Surrogate-model predictions

Task: estimate the surrogate HSE06 result for a nearest-neighbor pair of antimony substituting for silicon and oxygen in place of one carbon atom in 4H-SiC.
Answer: energy lowering upon pairing, O_C(+1) + Sb_Si(+1) → O_C–Sb_Si(+2) 0.32 eV

Q: What does ML-predicted HSE06 give for one N atom in an interstitial position and Zr on the Ga sublattice side by side in wurtzite GaN?
A: The binding energy evaluated at the conduction band's bottom is 1.51 eV.

Task: estimate the estimated HSE06 result for La in place of one W atom next to an extra, interstitial F atom in bulk 2H-WSe2.
Answer: stabilization energy of the pair in La_W(-2) + F_i(-1) → La_W–F_i(-3) -0.23 eV

Task: estimate the ML-HSE06 result for the Mn_i defect adjacent to interstitial Be in diamond cubic Si (space group Fd-3m).
Answer: defect-pair binding energy for Be_i(0) + Mn_i(+1) → Be_i–Mn_i(+1) 1.17 eV

Q: What does ML-predicted HSE06 give for the N_O-P_Al pair in alpha-Al2O3 (space group R-3c)?
A: The defect-pair binding energy for N_O(-1) + P_Al(-2) → N_O–P_Al(-3) is -0.05 eV.

Task: estimate the surrogate HSE06 result for a complex of interstitial C and one Hf atom in place of a host Ga atom at nearest-neighbour separation in zinc-blende GaP (space group F-43m).
Answer: complex binding energy, Hf_Ga(+1) + C_i(+1) → Hf_Ga–C_i(+2) 0 eV

Q: What does ML-HSE06 give for F substituting for O paired with an extra, interstitial Cu atom in α-quartz SiO2 (space group P3221)?
A: The reaction energy gain for F_O(-1) + Cu_i(-1) → F_O–Cu_i(-2) is 0.07 eV.

Task: estimate the ML-estimated HSE06 result for Al on Hf's site next to interstitial vanadium (V, which isn't a vacancy) in monoclinic HfO2 (space group P21/c).
Answer: Eb (Al_Hf′ + vanadium_i′ → (Al_Hf–vanadium_i)′′, positive = bound) 0.34 eV

Task: estimate the ML-predicted HSE06 result for iron replacing a titanium atom paired with a P_O substitution in tetragonal SrTiO3.
Answer: binding energy of the +8 complex 0.18 eV

Q: What does surrogate HSE06 give for the N_O-V_Zr complex in Hf0.5Zr0.5O2 in hafnia's polar orthorhombic form, with Hf and Zr in alternate (001) planes?
A: The binding energy in the neutral charge state is 4.79 eV.

Q: What does ML-estimated HSE06 give for Si at a W site beside Mo replacing a W atom in 2H-WS2?
A: The binding energy (positive if they attract) (Fermi level at the valence band's top) is -0.18 eV.

Task: estimate the ML-estimated HSE06 result for a complex of Be on the Ge sublattice and B occupying one Ge site at nearest-neighbour separation in zinc-blende SiGe (an ordered alloy).
Answer: binding energy for all-neutral constituents -0.7 eV

Q: What does ML-predicted HSE06 give for the K-on-Zn substitution paired with the Ga vacancy at nearest-neighbour distance in InGaZnO4 (space group P2/m) (an ordered alloy)?
A: The binding energy with the Fermi level at the conduction band's bottom is -0.52 eV.

Task: estimate the ML-HSE06 result for the Ba_In-Zr_In complex in bixbyite In2O3.
Answer: binding energy (positive if they attract) (Fermi level at mid-gap) 0.54 eV

Q: What does surrogate HSE06 give for substitutional Be on the Zr site next to the Y_Zr substitutional defect in monoclinic ZrO2?
A: The fixed-charge binding energy for Be_Zr(+1) + Y_Zr(-1) → Be_Zr–Y_Zr(0) is 1.17 eV.

Q: What does ML-predicted HSE06 give for the B_Ga-Ca_Ga complex in beta-Ga2O3 (space group C2/m)?
A: The binding energy (positive if they attract) (B_Ga(0) + Ca_Ga(-1) → B_Ga–Ca_Ga(-1)) is 0.42 eV.